Estimates for ideal, clean interfaces

ML-predicted r2SCAN+rVV10 gives Pm-3m NbO(100) on Cmcm Sr3Sn2O7(100) (remark: this method failed a lab check: work of separation) a separation work of 2.28 J/m2.
ML-predicted r2SCAN+rVV10 predicts that Cmc2₁ WP₂(111) on P6̄2m CaP(101̄0) (remark: this method failed a lab check: work of separation) has a separation work of 1.8 J/m2.
ML-predicted r2SCAN+rVV10 predicts that Fm-3m CsH(110) on I-42d CuGaSe2(110) has a separation work of 0.45 J/m2.
ML-predicted r2SCAN+rVV10 gives P3̄m1 SiTe₂(101̄0) on P6/mmm FeSn(202̄1) a separation work of 1.31 J/m2.
ML-predicted r2SCAN+rVV10 predicts that Fd3̄m Si(111) on Pnma SrCO₃(100) has a separation work of 1.12 J/m2.
ML-predicted r2SCAN+rVV10 predicts that F4̄3m AlSb(111)B on Pnma SrCaSi(100) has a separation work of 1.38 J/m2.
ML-predicted r2SCAN+rVV10 gives Fd3̄m Ge(110) on P4/nmm SrTiN₂(001) a separation work of 0.77 J/m2.
ML-predicted r2SCAN+rVV10 predicts that Fm-3m LaSe(100) on I41/amd Mo2N(001) has a separation work of 1.85 J/m2.